Calculated results with some random noise added

approximate HSE gives the complex formed by In replacing Ga and Se replacing As (In_Ga–Se_As) in GaAs a binding energy (positive if they attract) (Fermi level at the valence band's top) of 0.35 eV.
approximate HSE predicts that the complex formed by C replacing O and Zr replacing Ga (C_O–Zr_Ga) in monoclinic Ga2O3 (remark: C_O–Zr_Ga(+5) has rearranged away from the named sites; C_O–Zr_Ga(+5) may not be converged) has a binding energy (positive if they attract) (C_O(+4) + Zr_Ga(+1) → C_O–Zr_Ga(+5)) of -1.57 eV.
approximate HSE predicts that the complex formed by Re replacing Mo and a Mo monovacancy (Re_Mo–V_Mo) in molybdenite (MoS2) [P63/mmc, #194] (remark: the donor level of Re_Mo is probably too deep) has a binding energy (positive if they attract) (Re_Mo(+1) + v_Mo(-2) → Re_Mo–v_Mo(-1)) of 1.23 eV.
approximate HSE predicts that the complex formed by F replacing C and vanadium replacing Si in 4H-SiC (remark: F_C–vanadium_Si(+4) may not be converged) has a binding energy (positive if they attract) (F_C(+3) + vanadium_Si(+1) → F_C–vanadium_Si(+4)) of -0.33 eV.
approximate HSE predicts that the complex formed by a Si monovacancy and F at an interstitial site (V_Si–F_i) in zinc-blende SiGe (an ordered alloy) (remark: v_Si–F_i(-1) can rearrange into a lower defect; F_i can rearrange into a lower defect) has a binding energy (positive if they attract) (v_Si(0) + F_i(-1) → v_Si–F_i(-1)) of 1.16 eV.
approximate HSE gives the complex formed by substitutional B and substitutional Se (B_Si–Se_Si) in Si a binding energy (positive if they attract) (B_Si(-1) + Se_Si(+1) → B_Si–Se_Si(0)) of 0 eV.
approximate HSE predicts that the complex formed by La replacing Hf and Nb replacing Hf (La_Hf–Nb_Hf) in baddeleyite-type HfO2 (remark: the host may rearrange around La_Hf(+1)) has a binding energy (positive if they attract) (La_Hf(+1) + Nb_Hf(+1) → La_Hf–Nb_Hf(+2)) of -0.34 eV.
approximate HSE gives the complex formed by Si replacing Al and a N monovacancy (Si_Al–V_N) in AlN a binding energy (positive if they attract) (Si_Al(+1) + v_N(-2) → Si_Al–v_N(-1)) of 1.85 eV.
approximate HSE gives the complex formed by S replacing N and a Ga monovacancy (S_N–V_Ga) in GaN (remark: S_N–v_Ga can rearrange into a lower defect) a binding energy (positive if they attract) (S_N(+1) + v_Ga(-1) → S_N–v_Ga(0)) of 2.03 eV.
approximate HSE predicts that N on O's site next to Sr on Hf's site in HfZrO4 [Pc] (an ordered alloy) (remark: the host may rearrange around N_O–Sr_Hf(+6); N_O–Sr_Hf(+6) may not be converged; the host may rearrange around N_O(+5); N_O(+5) may not be converged; the host may rearrange around Sr_Hf(+1)) has a binding energy (positive if they attract) (N_O(+5) + Sr_Hf(+1) → N_O–Sr_Hf(+6)) of 0.78 eV.
approximate HSE predicts that the complex formed by Ga replacing Al and H at an interstitial site (Ga_Al–H_i) in theta-Al2O3 [C2/m, #12] has a binding energy (positive if they attract) (Fermi level at the valence band's top) of -0.23 eV.
approximate HSE predicts that F on O's site next to a vacancy of O in monoclinic ZrO2 [P21/c] has a binding energy (positive if they attract) (Fermi level at the conduction band's bottom) of 0.03 eV.
approximate HSE predicts that the complex formed by an As-on-B antisite and H at an interstitial site (As_B–H_i) in cubic BAs [F-43m, #216] has a binding energy (positive if they attract) (Fermi level at the valence band's top) of 0.28 eV.
approximate HSE gives the complex formed by Al replacing Y and interstitial O (Al_Y–O_i) in bixbyite Y2O3 a binding energy (positive if they attract) (Al_Y(+1) + O_i(+1) → Al_Y–O_i(+2)) of 0.88 eV.
approximate HSE gives the complex formed by Al replacing Si and F replacing O (Al_Si–F_O) in zircon-type ZrSiO4 a binding energy (positive if they attract) (Al_Si(-1) + F_O(0) → Al_Si–F_O(-1)) of 1.19 eV.
approximate HSE gives the complex formed by Hf replacing Si and P replacing Si (Hf_Si–P_Si) in β-Si3N4 (remark: some electrons of Hf_Si–P_Si(-5) may be the host's own; Hf_Si–P_Si(-5) may not be converged; some electrons of Hf_Si(-2) may be the host's own; some electrons of P_Si(-3) may be the host's own) a binding energy (positive if they attract) (Hf_Si(-2) + P_Si(-3) → Hf_Si–P_Si(-5)) of 0.69 eV.
approximate HSE predicts that the complex formed by B replacing Si and N replacing O (B_Si–N_O) in α-quartz SiO2 (remark: B_Si–N_O(+3) may not be converged; the host may rearrange around B_Si–N_O(+3)) has a binding energy (positive if they attract) (B_Si(+1) + N_O(+1) + h⁺ → B_Si–N_O(+3)) of 2.76 eV.
approximate HSE predicts that a vacancy of Ge next to interstitial Li in diamond-cubic Ge [Fd-3m] (remark: the atom fills the vacancy) has a binding energy (positive if they attract) (v_Ge(-4) + Li_i(+1) → v_Ge–Li_i(-3)) of 1.3 eV.
approximate HSE gives N on O's site next to Ti on In's site in bixbyite In2O3 [Ia-3] a binding energy (positive if they attract) (N_O(+1) + Ti_In(+1) → N_O–Ti_In(+2)) of 0.82 eV.
approximate HSE predicts that the complex formed by Sb replacing Sn and a Sn monovacancy (Sb_Sn–V_Sn) in rutile SnO2 (remark: Sb_Sn–v_Sn(+1) can rearrange into a lower defect; the host may rearrange around Sb_Sn–v_Sn(+1); Sb_Sn–v_Sn can rearrange into a lower defect; v_Sn(0) can rearrange into a lower defect; the host may rearrange around v_Sn(0); v_Sn can rearrange into a lower defect) has a binding energy (positive if they attract) (Sb_Sn(+1) + v_Sn(0) → Sb_Sn–v_Sn(+1)) of 0.7 eV.
approximate HSE gives the complex formed by a Ga-on-Sb antisite and a Sb monovacancy (Ga_Sb–V_Sb) in GaSb (remark: Ga_Sb–v_Sb(-3) can rearrange into a lower defect; the host may rearrange around Ga_Sb–v_Sb(-3); Ga_Sb–v_Sb can rearrange into a lower defect; v_Sb(-1) can rearrange into a lower defect; v_Sb can rearrange into a lower defect) a binding energy (positive if they attract) (Fermi level at the conduction band's bottom) of 0.07 eV.
approximate HSE predicts that a vacancy of O next to a vacancy of O in Cu2O [Pn-3m] has a binding energy (positive if they attract) (Fermi level at mid-gap) of -0.2 eV.
approximate HSE predicts that the complex formed by As replacing Te and a Cd monovacancy (As_Te–V_Cd) in CdTe (remark: As_Te–v_Cd(+2) can rearrange into a lower defect; As_Te–v_Cd can rearrange into a lower defect; the host may rearrange around As_Te(+1)) has a binding energy (positive if they attract) (As_Te(+1) + v_Cd(0) + h⁺ → As_Te–v_Cd(+2)) of 1.96 eV.
approximate HSE predicts that the complex formed by Hf replacing Al and Hf replacing Al (Hf_Al–Hf_Al) in rhombohedral AlLaO3 [R-3c, #167] has a binding energy (positive if they attract) (Fermi level at the valence band's top) of 0.02 eV.
approximate HSE predicts that the complex formed by B replacing Si and an O monovacancy (B_Si–V_O) in hafnon (HfSiO4) has a binding energy (positive if they attract) (between neutral defects) of 3.9 eV.
approximate HSE predicts that the complex formed by Si replacing Sc and Si replacing Sc (Si_Sc–Si_Sc) in C-type Sc2O3 (remark: some electrons of Si_Sc–Si_Sc(-4) may be the host's own) has a binding energy (positive if they attract) (Fermi level at the conduction band's bottom) of 1.6 eV.
approximate HSE predicts that the complex formed by H at an interstitial site and H at an interstitial site (H_i–H_i) in ZnTe has a binding energy (positive if they attract) (between neutral defects) of 3.36 eV.
approximate HSE gives C on S's site next to O on S's site in 2H-WS2 [P63/mmc] (remark: C_S–O_S(-1) has its parts in two layers) a binding energy (positive if they attract) (C_S(-1) + O_S(0) → C_S–O_S(-1)) of 0.13 eV.
approximate HSE predicts that the complex formed by Be replacing In and Mg replacing In (Be_In–Mg_In) in InP has a binding energy (positive if they attract) (Fermi level at the conduction band's bottom) of -0.01 eV.
approximate HSE gives the complex formed by F replacing O and Sn replacing In (F_O–Sn_In) in ZnGaInO4 [P2/m, #10] (an ordered alloy) a binding energy (positive if they attract) (Fermi level at mid-gap) of -0.46 eV.
approximate HSE predicts that Mg on Zn's site next to interstitial Zn in wurtzite ZnO [P63mc] (remark: Mg_Zn–Zn_i(+2) has rearranged away from the named sites) has a binding energy (positive if they attract) (between neutral defects) of 0.11 eV.
approximate HSE predicts that the complex formed by O replacing F and H at an interstitial site (O_F–H_i) in fluorite CaF2 has a binding energy (positive if they attract) (O_F(-1) + H_i(-1) → O_F–H_i(-2)) of -0.57 eV.